Machine-learning estimates, not calculations

{"compound": "film of cubic Li2S (110) on cubic CaSe (100)", "method": "ML-predicted r2SCAN+rVV10", "work of separation [J/m^2]": 0.4}